Surrogate-model predictions

According to estimated r²SCAN+rVV10, hexagonal niobium nitride (10-10) on top of B2 HoRh (111) has a work of separation of 2.75 J/m².
According to estimated r²SCAN+rVV10, cubic SrTl (110) on top of orthorhombic lanthanum gallate (100) (remark: this method failed a lab check: work of separation) has a work of separation of 1.59 J/m².
According to estimated r²SCAN+rVV10, tetragonal hafnium oxide (100) on top of tetragonal AlGaAs2 (100) [zincblende (110)] has a work of separation of 1.35 J/m².
According to estimated r²SCAN+rVV10, monoclinic tantalum triselenide (10-2) on top of tetragonal barium ditelluride (112) (remark: this method failed a lab check: work of separation) has a work of separation of 0.4 J/m².
At the estimated r²SCAN+rVV10 level, Pnma SrIn2O4(001) on F-43m SiGe(110) shows a work of separation of 1.71 J/m².
According to estimated r²SCAN+rVV10, Im-3m Ta(110) on P-43n Ag3PO4(100) (remark: this method failed a lab check: work of separation) has a work of separation of 3.6 J/m².
At the estimated r²SCAN+rVV10 level, hexagonal neodymium (0001) on top of rhombohedral RbLuS2 (0001) (remark: this method failed a lab check: work of separation) shows a work of separation of 0.26 J/m².
According to estimated r²SCAN+rVV10, Pnma ThSe2(101) on R-3m RbLuSe2(10-14) has a work of separation of 0.45 J/m².